ScAs/AlGaAs₂(001) Schottky junction
functional: ML-r2SCAN
interfacial energy γ: 0.96 J m-2

Ni₃Ge/H-terminated diamond(110) Schottky junction
functional: ML-r2SCAN
interfacial energy γ: 0.78 J m-2

PtSb on SiGe(001)
functional: ML-r2SCAN
interfacial energy γ: 0.23 J m-2

PtIn₂/AlGaAs₂(001) Schottky junction
functional: ML-r2SCAN
interfacial energy γ: 0.97 J m-2

Hf₃Rh₅/SiGe(110) Schottky junction
functional: ML-r2SCAN
interfacial energy γ: 0.33 J m-2

VSb2 on AlGaN2(000-1)
functional: ML-r2SCAN
interfacial energy γ: 1.68 J m-2

Nb₃In/InAlP₂(001) Schottky junction
functional: ML-r2SCAN
interfacial energy γ: 0.02 J m-2

ZrVSi on β-Ga2O3(100)
functional: ML-r2SCAN
interfacial energy γ: -1.83 J m-2

PtSb/Si(001) Schottky junction
functional: ML-r2SCAN
interfacial energy γ: 0.11 J m-2

PtPb₄/AlN(101̄0) Schottky junction
functional: ML-r2SCAN
interfacial energy γ: 2.13 J m-2

LaC₂/AlGaAs₂(001) Schottky junction
functional: ML-r2SCAN
interfacial energy γ: -0.40 J m-2

YCu2 on GaN(10-10)
functional: ML-r2SCAN
interfacial energy γ: 0.01 J m-2